A fitted model's guesses for real and hypothetical materials

ML-r2SCAN with HSE06 band edges run on Ti5Ge3 on Si(111) (remark: this method failed a lab check) finished: n-type barrier height = 0.4 eV
ML-r2SCAN+rVV10 run on single-layer TiS3/Pt(111) finished: rigid work of separation = 1.6 J m⁻²
ML-r2SCAN run on FeAcGe3 (space group P6_3/mmc) finished: modulus of rigidity = 52 GPa
ML-r2SCAN run on CoSc3Ce2Si3Ge2(0 0 1) (space group Pmmm) finished: work function φ = 2.5 eV
ML-r2SCAN+rVV10 run on BL Al3Te2 (remark: this method failed a lab check) finished: separation work = 0.26 J m⁻²
ML-r2SCAN with hybrid band edges run on interface between Si2Ta2O9 and single-layer WS2 (remark: a learned potential made the glass; this method failed a lab check) finished: conduction band offset Ec(insulator) − Ec(semiconductor) = 1.0 eV
ML-r2SCAN with HSE06 band edges run on NiSb/Si(001) Schottky contact, with segregated As (remark: this method failed a lab check) finished: n-type barrier height = 0.4 eV
ML-r2SCAN run on RaNpP2Se8 (space group C2/c) finished: hole effective mass mp* = 4 m_0
ML-r2SCAN run on Fe6Si3B2Ru2Pt3 (space group P-4m2) finished: estimated band gap = 0.0 eV
ML-HSE06 run on Mn10H13O11Nd (space group P-1), (111) surface, from the bulk band edges (remark: 4f levels left out) finished: ionization potential (IP) = 5.1 eV
ML-r2SCAN run on Sr2BiNbO6 (space group Pn-3) finished: low-frequency dielectric constant = 72
ML-r2SCAN run on Ta (space group Im-3m), dilute Pd solute finished: solution energy relative to the elemental solute = -0.7 eV
ML-r2SCAN+rVV10 with HSE06 band edges run on single-layer arsenene/Co(10-10) (remark: this method failed a lab check) finished: n-type barrier height = 0.8 eV
ML-r2SCAN+rVV10 run on glassy Hf0.57B0.28Si0.15O1.86 (remark: a learned potential made the glass) finished: formation energy per atom = -3.3 eV/atom
ML-r2SCAN run on ordered Al1.75Ga0.25Te3 (space group R-3) finished: estimated band gap = 0.9 eV
ML-r2SCAN with HSE06's shift run on glassy Zn0.54La0.23Mg0.18Al0.05O1.14 (remark: a learned potential made the glass; this method failed a lab check) finished: estimated Tauc bandgap Eg = 3.5 eV